| Crystal | Space group | Case | Functional | Remark | Result |
|---|---|---|---|---|---|
| KAgCdS2 | P2/c, monoclinic | - | ML-HSE06 hybrid DFT | - | high-frequency dielectric constant ε∞ 4.49 |
| Zn2AlPTe2 | Cmc21 | C on P's site | ML-r2SCAN with HSE06 band edges | further charges may be stable | trap level Et − Ev (0/−1) 0.05 eV |
| CsRbNaSb | P-3m1, trigonal | - | ML-HSE06 hybrid DFT | - | predicted bandgap 0.97 eV |
| dilithium hydroxide chloride | Pnma, orthorhombic | point defect Ho(Li) | ML-r2SCAN with HSE06 band edges | further charges may be stable; 4f levels left out | trap level Et − Ev (0/−1) 6.34 eV |
| Rh (001)/TiO2-terminated BaTiO3 (001) interface | - | - | ML-r2SCAN+rVV10 with HSE06 band edges | - | n-type SBH 0.39 eV |
| U2GeS | R-3m, rhombohedral | (10-17) surface plane | ML-r2SCAN meta-GGA | - | electron work function 3.46 eV |
| BiGeTe3 | R-3, rhombohedral | point defect v(Ge) | ML-r2SCAN+rVV10 with HSE06 band edges | further charges may be stable | trap level Et − Ev (+1/0) 0.15 eV |
| ThCr5N6 | P6_3/mcm, hexagonal | (11-20) surface plane | ML-r2SCAN meta-GGA | - | electron work function 3.74 eV |
| glassy silicon hafnium yttrium aluminum oxide (Si0.52Hf0.25Y0.16Al0.07O1.885) | - | - | ML-r2SCAN with HSE06's shift | a learned potential made the glass; this method failed a lab check | predicted Tauc bandgap Eg 6.18 eV |
| Au3Pd/a-ZrO2 stack | - | - | ML-r2SCAN meta-GGA | a learned potential made the glass; this method failed a lab check | effective work function of the metal on the dielectric 4.93 eV |
| glassy magnesium silicon aluminum oxide (Mg0.74Si0.16Al0.1O1.21) | - | - | an ML model of a learned potential | - | density 2.86 g/cm^3 |
| PtCoO2 on a β-Ga2O3 (010) substrate | - | - | ML-r2SCAN with HSE06 band edges | this method failed a lab check | n-type SBH 1.33 eV |